formula & functional & interface energy [J/m²] \\
\hline
Pt$_3$Te$_4$ on a gallium antimonide (100) substrate & ML-r2SCAN & 0.34 \\
Ta$_3$Sn on a 4H-SiC(0001) substrate & ML-r2SCAN & 1.59 \\
PtTe2 on InAlP2(001) & ML-r2SCAN & 0.55 \\
gadolinium disilicide on a SiGe(110) substrate & ML-r2SCAN & 0.56 \\
ZrGa$_2$ on an indium phosphide (100) substrate & ML-r2SCAN & 0.37 \\
PtSn on a SiGe(110) substrate & ML-r2SCAN & 0.49 \\
vanadium dihydride on a Ga$_2$AsSb(110) substrate & ML-r2SCAN & 1.12 \\
Ti$_3$Au on a silicon(110) substrate & ML-r2SCAN & 0.00 \\
antimony on an InGaP$_2$(110) substrate & ML-r2SCAN & 0.54 \\
Re on CdS(10-10) & ML-r2SCAN & 1.29 \\
Gd on GaN(0001) & ML-r2SCAN & -3.00 \\
VRh on a gallium nitride (0001) substrate & ML-r2SCAN & 0.41 \\